Machine-learning estimates for materials that may not exist (not first-principles results):

TiAl3(112) (I4/mmm)/TaB2(10-11) (P6/mmm) stack; ML-r2SCAN+rVV10 (remark: this method failed a lab check); work of separation (WoS) 3.09 J m⁻²
Pt3Sn(111)/AlF3(10−10) interface; ML-r2SCAN+rVV10 with HSE06 band edges; Schottky barrier Φ_n 2.71 eV
C4H4Mn3O10P2 in P-1; ML-HSE06 hybrid DFT; estimated energy gap 4.60 eV
Be3Tl4Cd3Se3S13 in P2_1; ML-r2SCANh; ε(0) 15.0